Q: What does ML-r2SCAN meta-GGA give for monoclinic Au3CdSr2 (Cm, No. 8)?
A: The G is 18.4 GPa.

Task: estimate the ML-r2SCAN+rVV10 result for the Nb2CS2–SnSe monolayer interface.
Answer: unrelaxed work of separation W_sep 0.43 J/m2